# A fitted model's guesses for real and hypothetical materials

| Compound | Symmetry | Case | Functional | Remark | Result |
|---|---|---|---|---|---|
| monoclinic Ti3SnO8 | P2 | Na in an interstitial position | an ML model of the study of a defect (r2SCAN, against HSE06's band edges, with one trapped carrier's self-interaction removed) | further charges may be stable | ΔHf of the defect at EF = E_VBM + Eg/2 in its most favorable growth limit 1.18 eV |
| monoclinic Ba2Mg3F10 | C2/m | Al at the Mg position, defect formation energy minimized over growth conditions | ML-r2SCAN with HSE06 band edges | further charges may be stable | defect formation energy E^f for a mid-gap Fermi level -1.73 eV |
| Zn4Te3Se | P-43m | Ge on Te's site | an ML model of the study of a defect (r2SCAN+rVV10, against HSE06's band edges) | further charges may be stable | ΔHf of the defect at EF = E_VBM + Eg/2 in its most favorable growth limit 1.73 eV |
| orthorhombic BaAg2SnSe4 | I222 | Y at the Ba position, defect formation energy minimized over growth conditions | ML-r2SCAN+rVV10 with HSE06 band edges | further charges may be stable | defect formation energy E^f for a mid-gap Fermi level 1.66 eV |
| orthorhombic CuBSe2 | Pna2_1 | Cl at the Se position, defect formation energy minimized over growth conditions | ML-r2SCAN with HSE06 band edges | further charges may be stable | defect formation energy E^f for a mid-gap Fermi level 2.17 eV |
| PtTeS4 | C2/m | Te vacancy, in the growth that favours it most | ML-r2SCAN+rVV10 with HSE06 band edges | further charges may be stable | defect formation energy E^f for a mid-gap Fermi level 1.25 eV |
| monoclinic Gd4Al2O9 | P2_1/c | vacant Gd site, defect formation energy minimized over growth conditions | ML-r2SCAN with HSE06 band edges | further charges may be stable | defect formation energy E^f for a mid-gap Fermi level 1.93 eV |
| orthorhombic scandium(III) selenide | Fddd | Br at the Se position, defect formation energy minimized over growth conditions | ML-r2SCAN with HSE06 band edges | further charges may be stable | defect formation energy E^f for a mid-gap Fermi level -0.37 eV |
| GeSi7 | P-43m | Ga on Ge's site, in the growth that favours it most | ML-r2SCAN with HSE06 band edges | further charges may be stable | defect formation energy E^f for a mid-gap Fermi level 0.51 eV |
| tetragonal Tl2TeSe2 | I4_1md | vacant Se site, defect formation energy minimized over growth conditions | ML-r2SCAN+rVV10 with HSE06 band edges | further charges may be stable | defect formation energy E^f for a mid-gap Fermi level 0.77 eV |
| monoclinic Be2Si2AsP3 | C2 | Li at the Be position, defect formation energy minimized over growth conditions | ML-r2SCAN with HSE06 band edges | further charges may be stable | defect formation energy E^f for a mid-gap Fermi level 1.08 eV |
| monoclinic Sb2TeSe2 | C2/m | Cr at the Sb position, defect formation energy minimized over growth conditions | ML-r2SCAN+rVV10 with HSE06 band edges | further charges may be stable | defect formation energy E^f for a mid-gap Fermi level 0.51 eV |